Machine-learning estimates, not calculations

{"formula": "monoclinic HfO2", "case": "1NN complex of one W atom in place of a host Hf atom with the C-on-O substitution", "xc": "estimated HSE06", "remark": "shallow levels aren't counted", "CBM-referenced depth of ε(+8/+6) [eV]": 4.36}
{"formula": "4H-SiC", "case": "Pt on Si's site next to interstitial Be", "xc": "ML-HSE06", "remark": "shallow levels aren't counted", "E_C − ε(+2/+1) [eV]": 2.87}